Note: every value here is a machine-learned estimate of the named method's result; none was calculated or measured. Some random noise has been added.

The association energy (energy released on pairing, with all species neutral) that ML-predicted HSE06 assigns to one Cr atom in place of a host Si atom and the V_C defect on neighbouring sites in 4H-SiC is 3.5 eV.
In ML-predicted HSE06, the neutral-state binding energy associated with the first-neighbour pair formed by the Ru_i defect and Br occupying one S site in bulk 2H-MoS2 is -0.21 eV.
ML-predicted HSE06 puts the neutral binding energy (referenced to the two isolated neutral defects, positive if pairing is favoured) for a complex of S at an interstitial site and a single Zn interstitial at nearest-neighbour separation in MoS2 (P63/mmc) at about 0.73 eV.
Evaluating the binding energy (drop in energy from two distant neutral defects to one neutral pair) for the 1NN complex of an extra Au atom between lattice sites with one N atom in an interstitial position in Ga2O3 (C2/m) with ML-predicted HSE06 gives 1.28 eV.
